# Learned estimates of DFT results

ML-HSE gives a (110)-oriented surface of Sn2Ca5P6 (Pbam, #55) (from the bulk band edges) an ionisation energy of 2.6 eV. ML-r²SCAN gives a (112)-oriented surface of ordered MgTe0.2Se0.8 (I-4m2, #119) (from the bulk band edges) an ionisation energy of 5.9 eV. ML-r2SCAN+rVV10 predicts that a (10-12)-oriented surface of RhLiS2 (P3m1, #156) (from the bulk band edges) has an ionisation energy of 5.4 eV. ML-r²SCAN gives the (102) surface of Ba2ZnGe2OS6 (P-421m) (from the bulk band edges) an ionisation energy of 6.3 eV. ML-r2SCAN+U+rVV10 gives the (2-1-11) surface of Li2WF6 (P-31m) (from the bulk band edges) an ionisation energy of 6.6 eV. ML-r²SCAN predicts that the (112) surface of BaSnF4 (Cmcm) (from the bulk band edges) has an ionisation energy of 5.6 eV. ML-r²SCAN predicts that a (11-1)-oriented surface of TiSi2O6 (C2/c, #15) (from the bulk band edges) has an ionisation energy of 8.7 eV. ML-r²SCAN predicts that a (001)-oriented surface of TlYZnO4 (Cmcm, #63) (from the bulk band edges) has an ionisation energy of 5.5 eV. ML-r²SCAN predicts that a (20-21)-oriented surface of AlSF (P3m1, #156) (from the bulk band edges) has an ionisation energy of 8.1 eV. ML-r2SCAN+U gives the (111) surface of TiSi2O4 (Fd-3m) (from the bulk band edges) an ionisation energy of 4.8 eV. ML-r²SCAN predicts that a (100)-oriented surface of IrAsTe (P2_1/c, #14) (from the bulk band edges) has an ionisation energy of 5.2 eV. ML-HSE gives a (001)-oriented surface of Sn2OCCl2 (Pccn, #56) (from the bulk band edges) an ionisation energy of 6.5 eV. ML-r²SCAN gives the (010) surface of Gd2GeO5 (P21/c) (from the bulk band edges) an ionisation energy of 6.8 eV. ML-HSE gives a (001)-oriented surface of ZrBaGe2Te4 (Pbca, #61) (from the bulk band edges) an ionisation energy of 4.4 eV. ML-r²SCAN predicts that the (10-1) surface of KSbO2 (C2/c) (from the bulk band edges) has an ionisation energy of 4.2 eV. ML-HSE predicts that a (10-1)-oriented surface of lanthanum disilicate (P2_1, #4) (from the bulk band edges) has an ionisation energy of 7.4 eV. ML-r2SCAN+rVV10 predicts that the (011) surface of Zn2(TeO3)Cl2 (Pccn) (from the bulk band edges) has an ionisation energy of 7.6 eV. ML-r²SCAN gives a (210)-oriented surface of double perovskite EuBa2SbO6 (from the bulk band edges) an ionisation energy of 4.3 eV. ML-r²SCAN predicts that a (102)-oriented surface of CeSi3O8 (P-1, #2) (from the bulk band edges) has an ionisation energy of 7.9 eV. ML-r2SCAN+U predicts that the (010) surface of KMnF4 (P21/c) (from the bulk band edges) has an ionisation energy of 6.5 eV. ML-r2SCAN+rVV10 predicts that a (010)-oriented surface of SbB3S6 (P-1, #2) (from the bulk band edges) has an ionisation energy of 6.3 eV. ML-r²SCAN predicts that a (010)-oriented surface of NaK3As2O7 (C222_1, #20) (from the bulk band edges) has an ionisation energy of 5.2 eV. ML-r²SCAN gives the (010) surface of Na4GeO3 (Cc) (from the bulk band edges) an ionisation energy of 2.9 eV. ML-r2SCAN+rVV10 predicts that a (001)-oriented surface of CaGe4Te5 (I4/mmm, #139) (from the bulk band edges) has an ionisation energy of 4.3 eV.